| Formula | Space group | System | Theory | Work function Φ [eV] |
|---|---|---|---|---|
| Mg5AuSe4 | Immm | (011) surface | ML-r2SCAN+rVV10 | 3.6 |
| Ca-Ta-Mn-Nb compound Ca4Ta9Mn12Nb2 | P2_1/m | (10-2) face | ML-r²SCAN | 3.2 |